Estimates for ideal, clean interfaces

Cmcm YGe3(001) deposited on P4/mmm BaNb7O9(001)
functional: surrogate r2SCAN+rVV10
W_sep: 1.11 J/m²

P4/mmm TiAl(110) deposited on Fdd2 PdF4(100)
functional: surrogate r2SCAN+rVV10
remark: this method failed a lab check: work of separation
W_sep: 6.74 J/m²

Fm-3m ScAs(100) deposited on C2/c Cu6Sn5(001)
functional: surrogate r2SCAN+rVV10
W_sep: 1.16 J/m²

Al(001) deposited on Ta2Si(112) (CuAl2 structure)
functional: surrogate r2SCAN+rVV10
remark: this method has passed no lab check, and failed one on pairs that react
W_sep: 3.2 J/m²

Fd-3m LaRh2(110) deposited on I4/m Hf5Te4(110)
functional: surrogate r2SCAN+rVV10
W_sep: 2.53 J/m²

Fm-3m Cu(110) deposited on Pnnm PtO2(010)
functional: surrogate r2SCAN+rVV10
remark: this method failed a lab check: work of separation
W_sep: 3.21 J/m²

P63/mmc Cd(10-10) on Pm-3m CsAu(110)
functional: surrogate r2SCAN+rVV10
remark: this method failed a lab check: work of separation
W_sep: 0.75 J/m²

Pm-3m LaZn(110) deposited on F-43m InSb(110)
functional: surrogate r2SCAN+rVV10
remark: this method failed a lab check: work of separation
W_sep: 1.49 J/m²

Pnma Ir3Si4(100) deposited on Fm-3m Ir(111)
functional: surrogate r2SCAN+rVV10
W_sep: 4.18 J/m²

Zr(0001) on BiOCl(001) (matlockite structure)
functional: surrogate r2SCAN+rVV10
remark: this method failed a lab check: a work of adhesion's change between two substrates
W_sep: 2.05 J/m²

I4/mmm WSi2(001) deposited on Fm-3m NiSi2(110)
functional: surrogate r2SCAN+rVV10
W_sep: 2.44 J/m²

Pm-3m CoAl(110) deposited on Pnma TiB(001)
functional: surrogate r2SCAN+rVV10
W_sep: 3.8 J/m²

Pm-3m YMg(110) deposited on Pm-3m NbRh3(111)
functional: surrogate r2SCAN+rVV10
W_sep: 3.63 J/m²

P6_3/mmc Zn(0001) deposited on I4/mcm KN3(100)
functional: surrogate r2SCAN+rVV10
remark: this method failed a lab check: work of separation
W_sep: 0.38 J/m²

P4/mbm RbAlF4(100) deposited on 4H SiC(0001)A
functional: surrogate r2SCAN+rVV10
W_sep: 1.38 J/m²

P2_1/c Ca3WO6(010) deposited on Pnma LaInO3(100)
functional: surrogate r2SCAN+rVV10
W_sep: 2.54 J/m²